TiZrO4 (space group P21/c), (11-1) surface, from the bulk band edges by ML-r2SCAN -> E_vac − E_VBM 7.57 eV
Te2SeO7 (0 1 0) surface (space group Pmn2_1, #31), from the bulk band edges by ML-HSE06 -> E_vac − E_VBM 9.05 eV
CdZnTe2 (1 1 0) surface (space group I-42d, #122), from the bulk band edges by ML-HSE06 -> E_vac − E_VBM 5.68 eV
ZnSnAsP (1 0 1) surface (space group I2_12_12_1, #24), from the bulk band edges by ML-r2SCAN -> E_vac − E_VBM 4.83 eV
yttrium vanadate (1 1 2) surface (space group I4_1/a, #88), from the bulk band edges by ML-r2SCAN -> E_vac − E_VBM 7.61 eV
MnMo2O5 (0 0 1) surface (space group C2/c, #15), from the bulk band edges by ML-r2SCAN+U -> E_vac − E_VBM 5.04 eV
AlHfTaN4 (0 1 0) surface (space group P2_1/c, #14), from the bulk band edges by ML-r2SCAN -> E_vac − E_VBM 4.95 eV
SrMgPF (space group P4/nmm), (103) surface, from the bulk band edges by ML-r2SCAN -> E_vac − E_VBM 4.09 eV
Ag3NiNbO5 (0 1 0) surface (space group C222, #21), from the bulk band edges by ML-r2SCAN -> E_vac − E_VBM 5.26 eV
Ca2ZnHfS5 (space group Cmc21), (100) surface, from the bulk band edges by ML-HSE06 -> E_vac − E_VBM 5.90 eV
Ag2CoSnSe4 (space group Pmn21), (100) surface, from the bulk band edges by ML-r2SCAN+rVV10 -> E_vac − E_VBM 5.62 eV
Sr2Zr3O8 (space group C2/m), (31-1) surface, from the bulk band edges by ML-HSE06 -> E_vac − E_VBM 7.24 eV
Ba6Gd2W3O18 (10-11) surface (space group R-3, #148), from the bulk band edges by ML-HSE06 -> E_vac − E_VBM 5.68 eV
K4Mg3ZnAs4 (0 0 1) surface (space group P-42m, #111), from the bulk band edges by ML-HSE06 -> E_vac − E_VBM 2.01 eV
lithium chromium diphosphate (1 0 0) surface (space group P2_1, #4), from the bulk band edges by ML-r2SCAN+U -> E_vac − E_VBM 8.06 eV
K4LiNb5O15 (0 1 2) surface (space group Pm, #6), from the bulk band edges by ML-r2SCAN -> E_vac − E_VBM 6.34 eV